Machine-learning estimates, not calculations

Calculations on cubic RbCl(110) covered by orthorhombic Ru5Si3(110) with surrogate r2SCAN+rVV10 (remark: this method failed a lab check: work of separation) yield an interface separation energy of 0.59 J m-2.
Calculations on monoclinic MoO2(10-1) covered by rhombohedral B13C2(0001) with surrogate r2SCAN+rVV10 yield an interface separation energy of 3.97 J m-2.
With surrogate r2SCAN+rVV10, we obtain for the Hf-terminated orthorhombic perovskite-structured SrHfO3(010)–Be(0001) interface (remark: this method failed a lab check: a work of adhesion's change between two substrates) a work of interfacial separation per unit area of 1.17 J m-2.
With surrogate r2SCAN+rVV10, we obtain for orthorhombic Ni2Si(100) covered by TaN(10-11) [P-6m2] an interface separation energy of 4.52 J m-2.
Calculations on cubic PbSe(110) covered by rhombohedral perovskite CsGeI3(11-20) with surrogate r2SCAN+rVV10 yield an interface separation energy of 0.29 J m-2.
With surrogate r2SCAN+rVV10, we obtain for cubic SrO(100) covered by orthorhombic Zr3AlN(021) (remark: this method failed a lab check: work of separation) an interface separation energy of 1.17 J m-2.
With surrogate r2SCAN+rVV10, we obtain for I41/amd Mo2N(001) on Fm-3m Fe3Si(110) an interface separation energy of 3.71 J m-2.
Calculations on the TiSi2(111) (C54 type)–Nb(110) interface with surrogate r2SCAN+rVV10 (remark: this method has passed no lab check, and failed one on pairs that react) yield a work of interfacial separation per unit area of 3.73 J m-2.
With surrogate r2SCAN+rVV10, we obtain for zinc-blende AgI(110) covered by α-SrTa2O6(001) an interface separation energy of 0.35 J m-2.
Calculations on orthorhombic RuB2(100) covered by body-centered cubic Mo(111) with surrogate r2SCAN+rVV10 yield an interface separation energy of 4.56 J m-2.
Calculations on tetragonal Ta2Ni(211) covered by hexagonal Co(10-10) with surrogate r2SCAN+rVV10 yield an interface separation energy of 5.19 J m-2.
With surrogate r2SCAN+rVV10, we obtain for Pnma Co2Si(101) on Ibam V6Si5(011) an interface separation energy of 4.48 J m-2.
With surrogate r2SCAN+rVV10, we obtain for hexagonal Ru(10-10) covered by face-centered cubic Pd(111) an interface separation energy of 4.73 J m-2.
Calculations on tetragonal CoGa3(001) covered by cubic YSe(100) with surrogate r2SCAN+rVV10 yield an interface separation energy of 1.89 J m-2.
Calculations on NaCl-type NaI(100) covered by cubic CsF(100) with surrogate r2SCAN+rVV10 yield an interface separation energy of 0.26 J m-2.
With surrogate r2SCAN+rVV10, we obtain for body-centered cubic Ta(110) covered by hexagonal Pd2Ge(10-10) an interface separation energy of 4.27 J m-2.
With surrogate r2SCAN+rVV10, we obtain for sillenite-type Bi12SiO20(100) covered by vacancy-ordered double perovskite Cs2ZrCl6(100) an interface separation energy of 0.33 J m-2.
Calculations on the spinel-structured ZnGa2O4(001)–Y(0001) interface with surrogate r2SCAN+rVV10 (remark: this method failed a lab check: a work of adhesion's change between two substrates) yield a work of interfacial separation per unit area of 2.48 J m-2.
With surrogate r2SCAN+rVV10, we obtain for I4/mmm TaNi2(001) on P21/m ZrTe3(001) an interface separation energy of 1.75 J m-2.
With surrogate r2SCAN+rVV10, we obtain for Pm-3m TbHg(110) on P63/mmc CuS(0001) an interface separation energy of 2.81 J m-2.
With surrogate r2SCAN+rVV10, we obtain for hexagonal Pr(0001) covered by orthorhombic Cu2SnTe3(101) an interface separation energy of 1.92 J m-2.
With surrogate r2SCAN+rVV10, we obtain for layered LiNbO2(0001) covered by tetragonal MnAl(201) (remark: this method failed a lab check: work of separation) an interface separation energy of 1.23 J m-2.
Calculations on hexagonal ZnO(10-10) covered by zircon GdVO4(110) with surrogate r2SCAN+rVV10 yield an interface separation energy of 0.96 J m-2.
With surrogate r2SCAN+rVV10, we obtain for cubic AuZn(100) covered by tetragonal Ni3P(100) an interface separation energy of 3.29 J m-2.
With surrogate r2SCAN+rVV10, we obtain for tetragonal ZrSiS(001) covered by cubic Cu3Au(100) an interface separation energy of 1.54 J m-2.
With surrogate r2SCAN+rVV10, we obtain for cubic SrMg(100) covered by monoclinic CuAl(11-2) an interface separation energy of 2.09 J m-2.
With surrogate r2SCAN+rVV10, we obtain for Fd-3m HfMo2(110) on P4/nmm SmSF(001) (remark: this method failed a lab check: work of separation) an interface separation energy of 2.34 J m-2.
Calculations on rhombohedral KDyS2(10-14) covered by hexagonal Li3As(10-10) with surrogate r2SCAN+rVV10 yield an interface separation energy of 0.61 J m-2.
Calculations on fluorite-type PtIn2(111) covered by body-centered cubic Nb(100) with surrogate r2SCAN+rVV10 yield an interface separation energy of 2.55 J m-2.
Calculations on Y(0001) on N-ended Ti3AlN(001) (antiperovskite structure) with surrogate r2SCAN+rVV10 (remark: this method has passed no lab check, and failed one on pairs that react) yield a work of interfacial separation per unit area of 2.51 J m-2.
With surrogate r2SCAN+rVV10, we obtain for tetragonal Zn3P2(001) covered by WC-type ZrTe(10-10) (remark: this method failed a lab check: work of separation) an interface separation energy of 0.58 J m-2.
Calculations on Pmmn Cu3Al(001) on P-6m2 TaN(10-10) with surrogate r2SCAN+rVV10 yield an interface separation energy of 1.64 J m-2.